Machine-learning estimates, not calculations

- orthorhombic ZrPtGe(101)/tetragonal LaOCl(001): estimated r2SCAN+rVV10 (remark: this method failed a lab check: work of separation) work of separation 0.6 J/m²
- hexagonal Na3Sb(10-10)/trigonal SrMg2N2(0001): estimated r2SCAN+rVV10 work of separation 0.5 J/m²
- cubic RbBr(100)/tetragonal BaHI(001): estimated r2SCAN+rVV10 work of separation 0.2 J/m²
- P42/mnm MoO2(100) on Fm-3m ZrC(100): estimated r2SCAN+rVV10 work of separation 1.2 J/m²
- monoclinic MoO2(100)/bcc V(110): estimated r2SCAN+rVV10 work of separation 4.1 J/m²
- rhombohedral KSmS2(0001)/scheelite-type CaZnF4(112): estimated r2SCAN+rVV10 work of separation 0.3 J/m²
- Im-3m Nb(100) on I4/mmm Ba4Sb2O(101): estimated r2SCAN+rVV10 (remark: this method failed a lab check: work of separation) work of separation 1.3 J/m²
- α-Ti3AlC2(0001)/hexagonal PbI2(0001): estimated r2SCAN+rVV10 (remark: this method failed a lab check: work of separation) work of separation 1.4 J/m²
- cubic MgAg(111)/orthorhombic RuB2(110): estimated r2SCAN+rVV10 work of separation 2.4 J/m²
- hexagonal Ti3Se4(10-10)/scheelite-type HfGeO4(001): estimated r2SCAN+rVV10 (remark: this method failed a lab check: work of separation) work of separation 1.3 J/m²
- monoclinic Nb6C5(110)/cubic HfRu(110): estimated r2SCAN+rVV10 work of separation 3.7 J/m²
- tetragonal Bi2O2Te(112)/orthorhombic Gd3GaO6(110): estimated r2SCAN+rVV10 work of separation 1 J/m²
- Ta(110) on LaPO4(001) (monazite structure): estimated r2SCAN+rVV10 (remark: this method failed a lab check: a work of adhesion's change between two substrates) work of separation 1.2 J/m²
- anti-ThCr2Si2-type La2BiO2(103)/cubic LaCd(100): estimated r2SCAN+rVV10 work of separation 1.5 J/m²
- hexagonal Dy(10-11)/monoclinic BaBiO3(111): estimated r2SCAN+rVV10 (remark: this method failed a lab check: work of separation) work of separation 4.8 J/m²
- cubic Rb2SnCl6(110)/ferroelectric orthorhombic ZrO2(110): estimated r2SCAN+rVV10 work of separation 0.4 J/m²
- tetragonal Zr2Ni(101)/bcc Ra(100): estimated r2SCAN+rVV10 work of separation 1.3 J/m²
- Fd-3m MgCu2(100) on P63/mmc NbSe2(0001): estimated r2SCAN+rVV10 work of separation 1.5 J/m²
- P6/mmm BaAg5(0001) on Cmcm SnSe(010): estimated r2SCAN+rVV10 (remark: this method failed a lab check: work of separation) work of separation 0.9 J/m²
- KBr(110) with a Sb(0001) overlayer: estimated r2SCAN+rVV10 (remark: this method failed a lab check: a work of adhesion's change between two substrates) work of separation 0.2 J/m²
- orthorhombic BaPd(111)/PbFCl-type CaHBr(001): estimated r2SCAN+rVV10 (remark: this method failed a lab check: work of separation) work of separation 0.3 J/m²
- C15 LuIr2(110)/γ-Sr2GeSe4(010): estimated r2SCAN+rVV10 (remark: this method failed a lab check: work of separation) work of separation 1.8 J/m²
- cubic GaN(100)/tetragonal BaTiO3(100): estimated r2SCAN+rVV10 work of separation 2.1 J/m²
- bcc Nb(100)/tetragonal SnO2(100): estimated r2SCAN+rVV10 (remark: this method failed a lab check: work of separation) work of separation 4.1 J/m²
- tetragonal ZrAl3(101)/hexagonal Ti3Se4(10-10): estimated r2SCAN+rVV10 work of separation 1.7 J/m²
- W(110) on SrMoO4(001) (scheelite structure): estimated r2SCAN+rVV10 (remark: this method failed a lab check: a work of adhesion's change between two substrates) work of separation 1.6 J/m²
- tetragonal CuGaS2(110)/γ-Sr2GeSe4(100): estimated r2SCAN+rVV10 work of separation 0.7 J/m²
- cubic TiRu(100)/orthorhombic LaAsTe(100): estimated r2SCAN+rVV10 (remark: this method failed a lab check: work of separation) work of separation 2.7 J/m²
- P63/mmc Cd(0001) on Pm-3m BaMoO3(111): estimated r2SCAN+rVV10 work of separation 1.6 J/m²
- trigonal Ta2C(0001)/cubic ScAl3(100): estimated r2SCAN+rVV10 work of separation 4.2 J/m²
- In(101) on BeAl2O4(101) (olivine structure): estimated r2SCAN+rVV10 (remark: this method failed a lab check: a work of adhesion's change between two substrates) work of separation 0.7 J/m²
- tetragonal Sn(101)/hexagonal Ti2InN(0001): estimated r2SCAN+rVV10 work of separation 3.3 J/m²